{"formula": "NaNbWO6", "sg": "P-1, No. 2", "xc": "ML-r2SCANh", "optical permittivity ε_opt": 3.91}
{"formula": "LaCo2AlO5", "sg": "Cmcm", "xc": "ML-HSE06", "optical permittivity ε_opt": 4.06}
{"formula": "Nd4Bi2S6O3", "sg": "Cm, No. 8", "xc": "ML-HSE06", "optical permittivity ε_opt": 7.54}
{"formula": "RbCr5S8", "sg": "C2/m", "xc": "ML-r2SCAN and r2SCAN+rVV10", "optical permittivity ε_opt": 8.6}
{"formula": "GeVO4", "sg": "I41md", "xc": "ML-HSE06", "optical permittivity ε_opt": 5.50}
{"formula": "Ca3As2S6", "sg": "P-1, No. 2", "xc": "ML-r²SCAN", "optical permittivity ε_opt": 5.52}
{"formula": "Sr3CaRuO4F3", "sg": "P4/nmm, No. 129", "xc": "ML-r²SCAN", "optical permittivity ε_opt": 3.91}
{"formula": "BaSr8EuTe10", "sg": "C2/m", "xc": "ML-HSE06", "optical permittivity ε_opt": 5.09}
{"formula": "Ho2O3 (holmia)", "sg": "R-3c, No. 167", "xc": "ML-r2SCAN and HSE06", "optical permittivity ε_opt": 3.68}
{"formula": "InGaSe3", "sg": "Cmc2_1, No. 36", "xc": "ML-r²SCAN", "r2SCAN electronic dielectric constant": 7.45}
{"formula": "ZnRh2SnO6", "sg": "R3, No. 146", "xc": "ML-r2SCANh", "optical permittivity ε_opt": 6.56}
{"formula": "Ni2TiF8", "sg": "C2/m, No. 12", "xc": "ML-HSE06", "optical permittivity ε_opt": 2.57}